Rough figures, taken from calculations and perturbed at random

[approximate HSE] corundum (Al2O3), vacancy–Ge defect pair (V_O–Ge_Al) (remark: Ge_Al–v_O can rearrange into a lower defect): pair binding energy for Ge_Al[+1] + V_O[+2] → (Ge_Al-V_O)[+3] (energy released on pairing) = -0.88 eV
[approximate HSE] monoclinic GaInO4Zn [No. 10], Mg–Li defect pair (Mg_Zn–Li_Zn), alloy with ordered site occupancy: pair binding energy for Fermi energy at mid-gap (energy released on pairing) = 0.5 eV
[approximate HSE] wurtzite ZnO [P63mc], In on Zn's site next to Si on Zn's site: pair binding energy for neutral pair from neutral constituents (energy released on pairing) = -0.84 eV
[approximate HSE] α-OSn [No. 129], In–In defect pair (In_Sn–In_Sn): pair binding energy for In_Sn[-1] + In_Sn[-1] + h⁺ → (In_Sn-In_Sn)[-1] (energy released on pairing) = 0.58 eV
[approximate HSE] monoclinic ZrO2 [P21/c], Sr on Zr's site next to interstitial F (remark: Sr_Zr–F_i(0) can rearrange into a lower defect; the host may rearrange around Sr_Zr–F_i(0); Sr_Zr–F_i can rearrange into a lower defect; the host may rearrange around Sr_Zr(+2); F_i(+1) can rearrange into a lower defect; F_i can rearrange into a lower defect): pair binding energy for Fermi level at the host's own trapped hole's level (energy released on pairing) = 0.77 eV
[approximate HSE] 4H-CSi [No. 186], B–Al defect pair (B_C–Al_Si): pair binding energy for Al_Si[0] + B_C[0] → (Al_Si-B_C)[0] (energy released on pairing) = 0.86 eV
[approximate HSE] monoclinic HfO2 [P21/c], Sn on Hf's site next to Sr on Hf's site (remark: some electrons of Sn_Hf–Sr_Hf(-4) may be the host's own): pair binding energy for Sn_Hf[-2] + Sr_Hf[-2] → (Sn_Hf-Sr_Hf)[-4] (energy released on pairing) = -0.71 eV
[approximate HSE] h-BN [No. 194], H–H defect pair (H_i–H_i): pair binding energy for neutral pair from neutral constituents (energy released on pairing) = 4.16 eV